- Cu$_{2}$SiTe$_{3}$ (#9), N$_{Te}$ center: ML-r2SCAN+rVV10 with HSE06 band edges (remark: further charges may be stable) trap level E$_{t}$ − E$_{v}$ (0/-) 0.0 eV
- hafnium(IV) selenide (HfSe$_{2}$) (#164), Mn$_{Hf}$ center: ML-r2SCAN+rVV10 with HSE06 band edges (remark: further charges may be stable) trap level E$_{t}$ − E$_{v}$ (0/-) 0.4 eV
- ZrCuGe$_{9}$N$_{12}$ (#129), Al$_{Cu}$ center: ML-DD-RSH-CAM (remark: further charges may be stable) trap level E$_{t}$ − E$_{v}$ (0/-) 2.5 eV
- BaSr$_{3}$F$_{8}$ (#221), S$_{F}$ center: ML-DFT-HSE06 (remark: further charges may be stable) trap level E$_{t}$ − E$_{v}$ (0/-) 4.8 eV
- Ba$_{6}$SrZr(BO$_{3}$)$_{6}$ (#148), Li$_{Sr}$ center: ML-DD-RSH-CAM (remark: further charges may be stable) trap level E$_{t}$ − E$_{v}$ (0/-) 2.3 eV
- Ca$_{2}$CdSb$_{2}$ (#72), Cd$_{Sb}$ center: ML-DFT-HSE06 (remark: further charges may be stable) trap level E$_{t}$ − E$_{v}$ (0/-) 0.5 eV
- Be2Si2AsP3 (C2), O on As's site: ML-r2SCAN with HSE06 band edges (remark: further charges may be stable) trap level E$_{t}$ − E$_{v}$ (0/-) 1.5 eV
- KGaO2 (I-42d), Ga vacancy: ML-DFT-HSE06 (remark: further charges may be stable) trap level E$_{t}$ − E$_{v}$ (0/-) 2.2 eV
- Ca$_{2}$ReO$_{4}$(AsO$_{4}$) (#5), F$_{O}$ center: ML-DFT-HSE06 (remark: further charges may be stable) trap level E$_{t}$ − E$_{v}$ (0/-) 3.9 eV
- elemental silicon (Si) (#63), Al$_{Si}$ center: ML-DD-RSH-CAM (remark: further charges may be stable) trap level E$_{t}$ − E$_{v}$ (0/-) 0.0 eV
- SrMoO4 (I41/a), As on O's site: ML-DFT-HSE06 (remark: further charges may be stable) trap level E$_{t}$ − E$_{v}$ (0/-) 3.5 eV
- FrMnP (P4/nmm), P vacancy: ML-r2SCAN with HSE06 band edges (remark: further charges may be stable) trap level E$_{t}$ − E$_{v}$ (0/-) 1.5 eV